NdTe(100) (Fm$\bar{3}$m) on a MoGe$_{2}$(001) (Pnma) substrate; ML-r2SCAN+rVV10 (remark: this method failed a lab check); W$_{sep}$: 1.90 J/m^2
TbAsO$_{4}$(110) (I4$_{1}$/amd) on a SrBi$_{2}$Ta$_{2}$O$_{9}$(110) (Cmc2$_{1}$) substrate; ML-r2SCAN+rVV10 (remark: this method failed a lab check); W$_{sep}$: 1.11 J/m^2
BaTe(100) (Fm$\bar{3}$m) on an YNi$_{2}$(110) (Fd$\bar{3}$m) substrate; ML-r2SCAN+rVV10 (remark: this method failed a lab check); W$_{sep}$: 1.33 J/m^2
Pnma ThS2(001) on Pnma ScAlO3(110), fit 3; ML-r2SCAN+rVV10 (remark: this method failed a lab check); W$_{sep}$: 1.44 J/m^2
Pd$_{3}$S(001) (Cmcm) on a W(110) (Im$\bar{3}$m) substrate; ML-r2SCAN+rVV10 (remark: this method failed a lab check); W$_{sep}$: 4.07 J/m^2
In(101) (I4/mmm) on an InSe(0001) (R3m) substrate; ML-r2SCAN+rVV10 (remark: this method failed a lab check); W$_{sep}$: 0.34 J/m^2
SrBiO$_{3}$(011) (P2$_{1}$/c) on an Y$_{6}$WO$_{12}$(01$\bar{1}$2) (R$\bar{3}$) substrate; ML-r2SCAN+rVV10 (remark: this method failed a lab check); W$_{sep}$: 1.84 J/m^2
TiSi$_{2}$(021) (Cmcm) on a TiCoSb(100) (F$\bar{4}$3m) substrate; ML-r2SCAN+rVV10 (remark: this method failed a lab check); W$_{sep}$: 2.71 J/m^2
Pna21 BeSiN2(010) on P21/m Ta2Se3(10-1); ML-r2SCAN+rVV10 (remark: this method failed a lab check); W$_{sep}$: 0.50 J/m^2
MnAl(001) (P4/mmm) on a SrS$_{2}$(100) (Pa$\bar{3}$) substrate; ML-r2SCAN+rVV10 (remark: this method failed a lab check); W$_{sep}$: 2.46 J/m^2
Ima2 Ba2In2O5(100) on Fm-3m LiF(100); ML-r2SCAN+rVV10 (remark: this method failed a lab check); W$_{sep}$: 0.64 J/m^2
I4/mmm KrF2(101) on P212121 SrSiO3(001); ML-r2SCAN+rVV10 (remark: this method failed a lab check); W$_{sep}$: 0.82 J/m^2
LaAlO$_{3}$(110) (Pm$\bar{3}$m) on a NbP(101) (I4$_{1}$md) substrate; ML-r2SCAN+rVV10 (remark: this method failed a lab check); W$_{sep}$: 1.68 J/m^2
BaSnO$_{3}$(110) (Pm$\bar{3}$m) on an Ag$_{4}$SiO$_{4}$(111) (P4$_{2}$/n) substrate; ML-r2SCAN+rVV10 (remark: this method failed a lab check); W$_{sep}$: 1.47 J/m^2
I-42d CuAlS2(110) on Pnma InSbS3(001); ML-r2SCAN+rVV10 (remark: this method failed a lab check); W$_{sep}$: 0.36 J/m^2
P63/mmc CrSb(0001) on Pmn21 Ag3PSe4(010); ML-r2SCAN+rVV10 (remark: this method failed a lab check); W$_{sep}$: 1.97 J/m^2
RbI(100) (Fm$\bar{3}$m) on a BeSe(110) (F$\bar{4}$3m) substrate; ML-r2SCAN+rVV10 (remark: this method failed a lab check); W$_{sep}$: 0.14 J/m^2
Pbcn Mo2C(010) on C2/m Zn2V2O7(110); ML-r2SCAN+rVV10 (remark: this method failed a lab check); W$_{sep}$: 2.59 J/m^2
Fm-3m ErAs(100) on 6H SiC(10-10); ML-r2SCAN+rVV10 (remark: this method failed a lab check); W$_{sep}$: 2.07 J/m^2
BaI$_{2}$(100) (Pnma) on a GaSb(100) (F$\bar{4}$3m) substrate; ML-r2SCAN+rVV10 (remark: this method failed a lab check); W$_{sep}$: 0.39 J/m^2
P63/mmc K3P(10-10) on Pna21 ZnGeN2(010); ML-r2SCAN+rVV10 (remark: this method failed a lab check); W$_{sep}$: 0.99 J/m^2
ZnO(10$\bar{1}$0) (P6$_{3}$mc) on a Sb$_{2}$Te$_{3}$(0001) (R$\bar{3}$m) substrate; ML-r2SCAN+rVV10 (remark: this method failed a lab check); W$_{sep}$: 0.51 J/m^2
cubic thallium hexachloroplatinate (111)/orthorhombic zinc orthostannate (101) [spinel (111)] interface; ML-r2SCAN+rVV10 (remark: this method failed a lab check); W$_{sep}$: 0.67 J/m^2
R-3 CaPtF6(01-12) on P63/mmc WS2(0001); ML-r2SCAN+rVV10 (remark: this method failed a lab check); W$_{sep}$: 0.22 J/m^2
BaHfN$_{2}$(001) (P4/nmm) on an AlSb(110) (F$\bar{4}$3m) substrate; ML-r2SCAN+rVV10 (remark: this method failed a lab check); W$_{sep}$: 0.43 J/m^2
Nb$_{5}$Te$_{4}$(100) (I4/m) on a Rb$_{2}$Te(111) (Fm$\bar{3}$m) substrate; ML-r2SCAN+rVV10 (remark: this method failed a lab check); W$_{sep}$: 0.19 J/m^2
Zn$_{2}$SnO$_{4}$(010) (Imma) [spinel (110)] on an Al(110) (Fm$\bar{3}$m) substrate; ML-r2SCAN+rVV10 (remark: this method failed a lab check); W$_{sep}$: 3.25 J/m^2
YPO$_{4}$(100) (I4$_{1}$/amd) on a MgB$_{7}$(001) (Imma) substrate; ML-r2SCAN+rVV10 (remark: this method failed a lab check); W$_{sep}$: 1.35 J/m^2
NbO(100) (Pm$\bar{3}$m) on a SiO$_{2}$(101) (P4$_{1}$2$_{1}$2) substrate; ML-r2SCAN+rVV10 (remark: this method failed a lab check); W$_{sep}$: 2.96 J/m^2
Ag$_{2}$O$_{3}$(010) (Fdd2) on a LaP(100) (Fm$\bar{3}$m) substrate; ML-r2SCAN+rVV10 (remark: this method failed a lab check); W$_{sep}$: 4.63 J/m^2
YH$_{2}$(111) (Fm$\bar{3}$m) on a ZrN(100) (Fm$\bar{3}$m) substrate; ML-r2SCAN+rVV10 (remark: this method failed a lab check); W$_{sep}$: 1.43 J/m^2
P6/mmm NbB2(0001) on R-3c LaAlO3(10-14), fit 3; ML-r2SCAN+rVV10 (remark: this method failed a lab check); W$_{sep}$: 2.12 J/m^2